Machine-learning estimates, not calculations

At the surrogate HSE06 level, a nearest-neighbor pair of beryllium substituting for hafnium and boron replacing a hafnium atom in monoclinic HfO2 in P21/c (remark: shallow levels aren't counted) shows a transition level above valence band (-1/-3) of 1.92 eV.
At the ML-estimated HSE06 level, the Mg_In-O_i complex in c-In2O3 shows a binding energy of the pair in charge state -1 of 0.45 eV.
According to ML-HSE06, one Ni atom in an interstitial position in the first coordination shell of an extra Li atom between lattice sites in B3 AlAs (remark: shallow levels aren't counted) has a transition level above valence band (+2/+1) of 0.15 eV.
According to surrogate HSE06, one S atom in place of a host C atom in the first coordination shell of Li at an interstitial site in diamond (C) has a complex binding energy for total charge -1 of 3.15 eV.
At the ML-predicted HSE06 level, the Li_Be-N_i pair in wurtzite BeO shows an equilibrium binding energy at the valence band's top of 1.75 eV.
According to estimated HSE06, N on P's site next to interstitial Fe in zinc-blende InP in F-43m has a binding energy (positive if they attract) (Fermi level at mid-gap) of 0.2 eV.
According to ML-predicted HSE06, the Zr_Ca-V_Ca pair with charge -2 in fluorite CaF2 has a kinetic barrier to long-range diffusion of 2.33 eV.
At the ML-estimated HSE06 level, the Ca_Ga-N_i complex in wurtzite GaN shows an association energy for Ca_Ga(-1) + N_i(+1) → Ca_Ga–N_i(0) of 0.91 eV.
According to surrogate HSE06, the Ba_Al-F_O complex in α-Al2O3 (remark: shallow levels aren't counted) has a transition level for +1/0 relative to the VBM of 1.18 eV.
At the surrogate DFT-r2SCAN level, interstitial vanadium diffusion in SiC in F-43m (3C, q = 0) shows a migration barrier of 2.34 eV.
At the estimated HSE06 level, silver on the zirconium site next to a hafnium vacancy in HfZrO4 in Pc (an ordered alloy) (remark: shallow levels aren't counted) shows a location of ε(-5/-6) above the valence band edge of 2.48 eV.
At the surrogate HSE06 level, the nearest-neighbour pair of interstitial H and substitutional Fe on the Ge site in rutile GeO2 shows an equilibrium binding energy at mid-gap of 0.64 eV.
At the ML-HSE level, vanadium (V, which isn't a vacancy) on Si's site next to interstitial F in diamond cubic Si in Fd-3m shows a binding energy E_b (> 0 is attractive) for E_F = E_v + E_g/2 of 0.87 eV.
According to ML-estimated HSE06, Fe in place of one Al atom next to a V_N vacancy in wurtzite AlN (remark: shallow levels aren't counted) has a +1/0 thermodynamic level below the CBM of 3.43 eV.
At the estimated HSE06 level, Ga on O's site next to interstitial H in hexagonal La2O3 (remark: shallow levels aren't counted) shows a +6/+4 charge-state transition energy above the VBM of 1.86 eV.
According to estimated HSE06, an empty Sc lattice site immediately neighbouring Cl at a site normally held by O in cubic Sc2O3 has a binding energy with pair and constituents neutral of 6.07 eV.
According to ML-estimated HSE06, the Na_Cu substitutional defect adjacent to one B atom in place of a host Cu atom in Cu2O in Pn-3m has a pair binding energy (B_Cu(0) + Na_Cu(0) → B_Cu–Na_Cu(0)) of 0.3 eV.
According to ML-HSE06, a nearest-neighbor pair of zinc at a silicon site and aluminum replacing a silicon atom in α-quartz SiO2 has a binding energy (positive if they attract) (Fermi level at the valence band's top) of 0.96 eV.
According to ML-HSE06, a nearest-neighbor pair of a Cl_i interstitial and F on the N site in sinoite (Si2N2O) (remark: shallow levels aren't counted) has a transition level below conduction band (-1/-3) of 0.43 eV.
At the estimated r2SCAN level, N on interstitial sites carrying total charge 0 in ZnO (wurtzite) shows a migration enthalpy of 1.67 eV.
At the ML-HSE06 level, F on O's site next to Si on O's site in rutile TiO2 (remark: shallow levels aren't counted) shows an energy of the +7/+5 transition above the valence band top of 1.86 eV.
According to surrogate r2SCAN, the Sr_Y–V_Y complex in charge state -4 in Y2O3 in Ia-3 (bixbyite) has a long-range migration barrier of 2.59 eV.
According to ML-predicted HSE06, Zr substituting for Mo next to a Mn atom at an interstitial site in bulk 2H-MoS2 has a binding energy of the 0 complex of 1.81 eV.
At the surrogate HSE06 level, one Na atom in place of a host Ga atom directly beside the Ag-on-Ga substitution in monoclinic Ga2O3 shows a binding energy for Ag_Ga(+1) + Na_Ga(0) → Ag_Ga–Na_Ga(+1) of 1.07 eV.
According to ML-estimated HSE06, the Ni_i defect with the N-on-O substitution as its nearest neighbour in rhombohedral LaAlO3 in R-3c has a charge-conserving binding energy for N_O(+3) + Ni_i(+4) → N_O–Ni_i(+7) of -1.13 eV.
At the surrogate r2SCAN level, migration of interstitial C in Si3N4 in P63/m (β-phase, charge 0) shows a migration enthalpy of 1.17 eV.
According to estimated HSE06, Fe substituting for Mg immediately neighbouring a vacancy on the Mg sublattice in rock-salt MgO has a complex binding energy, Fe_Mg(0) + v_Mg(-2) → Fe_Mg–v_Mg(-2) of 0.18 eV.
At the ML-predicted HSE06 level, a single Be atom replacing Hf paired with Ag at a site normally held by Si at nearest-neighbour distance in zircon-type HfSiO4 shows a complex binding energy for total charge -1 of 1.94 eV.
According to ML-predicted r2SCAN, Mo migration by the interstitial mechanism in ZnS in F-43m (zinc-blende, charge +3) has an activation energy for migration of 1.43 eV.
At the ML-predicted r2SCAN level, interstitial Ru atoms in charge state +1 in InGaAs2 (ordered zinc-blende) shows a diffusion barrier of 0.55 eV.
According to ML-predicted HSE06, a complex of an Al atom occupying a Ga site and Si on the As site in ZB GaAs has a binding energy with the Fermi level at mid-gap of -0.1 eV.
At the surrogate HSE06 level, a C_i interstitial beside F substituting for P in zinc-blende GaP in F-43m shows a fixed-charge binding energy for F_P(+1) + C_i(0) → F_P–C_i(+1) of 2.24 eV.